Predictions of a model fitted to DFT for known or invented materials:

a Mo(110)/BaWO4(101) stack was studied in ML-r2SCAN+rVV10 (remark: this method failed a lab check), where its W_sep equals 0.70 J/m².
a Co(0001)/Nb2C(01−11) stack was studied in ML-r2SCAN+rVV10 (remark: this method failed a lab check), where its W_sep equals 3.97 J/m².
Within ML-r2SCAN+rVV10, RuAl(110) on Ti-ended Ti2AlN(0001) (211 MAX structure) (remark: this method failed a lab check) is found to have a W_sep of 5.35 J/m².
a CuZn(110)/BaF2(110) stack was studied in ML-r2SCAN+rVV10 (remark: this method failed a lab check), where its W_sep equals 0.39 J/m².
Within ML-r2SCAN+rVV10, Ru(0001) on ZrSi2(111) (C49 structure) (remark: this method failed a lab check) is found to have a W_sep of 4.22 J/m².
a Mg(0001)/MoSi2(001) stack was studied in ML-r2SCAN+rVV10 (remark: this method failed a lab check), where its W_sep equals 2.06 J/m².
a Ti(0001)/TiN(001) stack was studied in ML-r2SCAN+rVV10 (remark: this method failed a lab check), where its W_sep equals 3.37 J/m².
a Pd(001)/V2C(111) stack was studied in ML-r2SCAN+rVV10 (remark: this method failed a lab check), where its W_sep equals 4.25 J/m².
Within ML-r2SCAN+rVV10, Ni(111) on CaCO3(10−14) (calcite structure) (remark: this method failed a lab check) is found to have a W_sep of 0.76 J/m².
a Ta(110)/Ca-terminated CaZrO3(010) stack was studied in ML-r2SCAN+rVV10 (remark: this method failed a lab check), where its W_sep equals 1.62 J/m².
a Ni(111)/TaN-terminated Ta2N(10−11) stack was studied in ML-r2SCAN+rVV10 (remark: this method failed a lab check), where its W_sep equals 3.41 J/m².
Within ML-r2SCAN+rVV10, a Sn(100)/AlPO4(10−12) stack (remark: this method failed a lab check) is found to have a W_sep of 0.28 J/m².
a Pd(001)/MgO(110) stack was studied in ML-r2SCAN+rVV10 (remark: this method failed a lab check), where its W_sep equals 1.95 J/m².
a Fe(110)/MoO2(010) stack was studied in ML-r2SCAN+rVV10 (remark: this method failed a lab check), where its W_sep equals 2.73 J/m².
Within ML-r2SCAN+rVV10, a Pt(111)/HfC(110) stack (remark: this method failed a lab check) is found to have a W_sep of 4.97 J/m².
Within ML-r2SCAN+rVV10, Sn(100) on PbO(001) (litharge structure) (remark: this method failed a lab check) is found to have a W_sep of 0.36 J/m².